Within ML-hybrid DFT (HSE06), a-Ta₀.₄₇Si₀.₂₉Y₀.₂₄O₁.₂₉N₀.₅₅ (remark: a learned potential made the glass) is found to have a predicted gap with tail states of 3.63 eV.